Estimated by a model fitted to DFT

Q: What does surrogate r2SCAN+rVV10 give for trigonal Ti$_{3}$O(0001) deposited on cubic KBr(110) (remark: this method failed a lab check: work of separation)?
A: The work of separation is 0.75 J m⁻².

Task: estimate the surrogate r2SCAN+rVV10 result for hexagonal WC(10-11) deposited on cubic SrF$_{2}$(111) (remark: this method failed a lab check: work of separation).
Answer: work of separation 0.78 J m⁻²

Task: estimate the surrogate r2SCAN+rVV10 result for orthorhombic Cu$_{3}$Ge(100) deposited on tetragonal CuBSe$_{2}$(103) (remark: this method failed a lab check: work of separation).
Answer: work of separation 1.17 J m⁻²

Q: What does surrogate r2SCAN+rVV10 give for cubic ZrRh$_{3}$(110) deposited on orthorhombic perovskite YScO$_{3}$(100) (remark: this method failed a lab check: work of separation)?
A: The work of separation is 2.17 J m⁻².

Task: estimate the surrogate r2SCAN+rVV10 result for cubic TiW(111) [bcc (111)] deposited on cubic YB$_{12}$(100).
Answer: work of separation 4.59 J m⁻²

Q: What does surrogate r2SCAN+rVV10 give for P63/mmc Tl(10-10) on Cmc21 Gd3GaO6(110) (remark: this method failed a lab check: work of separation)?
A: The work of separation is 0.58 J m⁻².

Q: What does surrogate r2SCAN+rVV10 give for TiSi$_{2}$(001) (Cmcm) deposited on FeB-type TiB(001)?
A: The work of separation is 3.62 J m⁻².

Task: estimate the surrogate r2SCAN+rVV10 result for I4/mmm Sr4As2O(001) on C2/m HgCdO2(11-1).
Answer: work of separation 1.25 J m⁻²

Q: What does surrogate r2SCAN+rVV10 give for cubic InSb(111)A deposited on cubic C(111)?
A: The work of separation is 2.99 J m⁻².

Q: What does surrogate r2SCAN+rVV10 give for tetragonal MoO$_{2}$(100) deposited on tetragonal ThOSe(001) (remark: this method failed a lab check: work of separation)?
A: The work of separation is 0.3 J m⁻².

Q: What does surrogate r2SCAN+rVV10 give for rhombohedral Bi$_{2}$GeTe$_{4}$(0001) deposited on rhombohedral RbLaO$_{2}$(10-14)?
A: The work of separation is 0.39 J m⁻².

Task: estimate the surrogate r2SCAN+rVV10 result for C49 HfGe$_{2}$(010) deposited on P-AuBr(001) (remark: this method failed a lab check: work of separation).
Answer: work of separation 0.75 J m⁻²

Q: What does surrogate r2SCAN+rVV10 give for trigonal Ho$_{2}$O$_{2}$Se(01-11) deposited on trigonal Tm$_{2}$O$_{2}$S(01-11)?
A: The work of separation is 1.57 J m⁻².

Q: What does surrogate r2SCAN+rVV10 give for Pmn21 WTe2(001) on Cmcm HfSi2(010)?
A: The work of separation is 1.33 J m⁻².

Task: estimate the surrogate r2SCAN+rVV10 result for the anti-CdI2-type Nb$_{2}$C(01−11)–NiAl(110) interface (remark: this method has passed no lab check, and failed one on pairs that react).
Answer: work of separation 3.24 J m⁻²

Q: What does surrogate r2SCAN+rVV10 give for Fm-3m Cu(100) on P-3m1 Li2CeP2(0001) (remark: this method failed a lab check: work of separation)?
A: The work of separation is 1.36 J m⁻².

Task: estimate the surrogate r2SCAN+rVV10 result for TiSi$_{2}$(111) (Fddd) deposited on C11b TaNi$_{2}$(110).
Answer: work of separation 3.84 J m⁻²

Q: What does surrogate r2SCAN+rVV10 give for anti-ThCr2Si2-type Gd$_{2}$BiO$_{2}$(103) deposited on hexagonal close-packed Lu(0001)?
A: The work of separation is 2.38 J m⁻².

Task: estimate the surrogate r2SCAN+rVV10 result for Fm-3m Ir(100) on P63/mcm Zr5Si3(0001).
Answer: work of separation 5.31 J m⁻²

Task: estimate the surrogate r2SCAN+rVV10 result for tetragonal CuAl$_{2}$(110) deposited on tetragonal AgYTe$_{2}$(101) (remark: this method failed a lab check: work of separation).
Answer: work of separation 1.04 J m⁻²

Task: estimate the surrogate r2SCAN+rVV10 result for the fluorite-type CeO$_{2}$(111)–Mo(110) interface (remark: this method failed a lab check: a work of adhesion's change between two substrates).
Answer: work of separation 2.63 J m⁻²

Q: What does surrogate r2SCAN+rVV10 give for TaN(10-10) (P-6m2) deposited on tetragonal Ba$_{3}$TiS$_{5}$(001) (remark: this method failed a lab check: work of separation)?
A: The work of separation is 1.1 J m⁻².

Task: estimate the surrogate r2SCAN+rVV10 result for CsCl-type TiTc(100) deposited on orthorhombic RuSb$_{2}$(110) (remark: this method failed a lab check: work of separation).
Answer: work of separation 3.35 J m⁻²

Q: What does surrogate r2SCAN+rVV10 give for rhombohedral LiCoO2(0001) grown on tetragonal CdAs2(110)?
A: The work of separation is 1.09 J m⁻².